Neural-network predictions for known or invented materials (not simulated directly):

When Sr4MnSeO9 [C2/c] (at 300 K) is calculated with ML-r2SCAN meta-GGA, the lattice thermal conductivity without isotope scattering is 2.53 W/m·K.